Machine-learning estimates, not calculations

[surrogate DFT-HSE06] zinc-blende ZnS (F-43m, #216), nitrogen incorporated on the sulfur sublattice next to an oxygen interstitial: complex binding energy ((N_S-O_i)[−] from N_S[−] + O_i[0], isolated defects minus complex) = 0.66 eV